Estimates for ideal, clean interfaces

ML-predicted r²SCAN+rVV10 predicts that Pmmn Cu$_3$Al(100)/I4/mmm In(001) has a work of separation of 1.71 J/m².

ML-predicted r²SCAN+rVV10 gives Cmcm ScSi(001)/P4$_2$/mnm IrO$_2$(110) a work of separation of 3.82 J/m².

ML-predicted r²SCAN+rVV10 predicts that Pmmn TaNi$_3$(010)/Fd$\bar{3}$m Si(100) (remark: this method failed a lab check: work of separation) has a work of separation of 4.34 J/m².

ML-predicted r²SCAN+rVV10 predicts that Fm$\bar{3}$m Ni(100)/P6$_3$/mmc NbSe$_2$(0001) has a work of separation of 2.1 J/m².

ML-predicted r²SCAN+rVV10 gives Fm$\bar{3}$m Al(100)/P$\bar{3}$m1 ThCu$_2$P$_2$(0001) (remark: this method failed a lab check: work of separation) a work of separation of 1.46 J/m².

ML-predicted r²SCAN+rVV10 predicts that Fd$\bar{3}$m ZrMo$_2$(110)/P6$_3$/mmc Mg(0001) has a work of separation of 2.67 J/m².

ML-predicted r²SCAN+rVV10 predicts that P2$_1$/m PbTi$_3$O$_7$(001)/P2$_1$/c Ag$_2$SiS$_3$(10$\bar{1}$) has a work of separation of 0.47 J/m².

ML-predicted r²SCAN+rVV10 gives I4/mcm Co$_2$B(101)/Fm$\bar{3}$m Fe$_3$Al(100) a work of separation of 4.63 J/m².

ML-predicted r²SCAN+rVV10 predicts that Pnnm In$_4$Se$_3$(010)/Pnma YCuS$_2$(100) has a work of separation of 0.52 J/m².

ML-predicted r²SCAN+rVV10 predicts that Ima2 Ca$_2$Ga$_2$O$_5$(010)/R$\bar{3}$ ZnPtF$_6$(01$\bar{1}$2) has a work of separation of 1.4 J/m².

ML-predicted r²SCAN+rVV10 gives I4/mmm WSi$_2$(001)/Fm$\bar{3}$m Ir(100) a work of separation of 5.47 J/m².

ML-predicted r²SCAN+rVV10 gives P4/nmm TaMoN(001) on Pca21 PtGeSe(010) (remark: this method failed a lab check: work of separation) a work of separation of 1.62 J/m².